Estimates for ideal, clean interfaces

Calculations on PtS(001) covered by FeAl6(111) with estimated r2SCAN+rVV10 (remark: this method failed a lab check: work of separation) yield a work of separation of 2.11 J/m².